Estimates from a network trained on simulations for known or invented materials

crystal & space group & method & remark & result \\
\hline
interface between Zr0.8Ta0.2O2.1 and WS2 monolayer & - & ML-r2SCAN with hybrid band edges & a learned potential made the glass; this method failed a lab check & conduction band step from WS2 to Zr0.8Ta0.2O2.1 1.22 eV \\
Sb(0001) contact to WSSe monolayer (S side down) & - & ML-r2SCAN+rVV10 with HSE06 band edges & this method failed a lab check & E_c − E_F at the interface 0.26 eV \\
Ba3ZnTiWO9 & P3m1, No. 156 & ML-HSE06 & - & high-frequency dielectric constant 4.40 \\
AgSbTeSe & Pmmm, No. 47 & ML-GW (G₀W₀@HSE06) & - & predicted energy gap 0.10 eV \\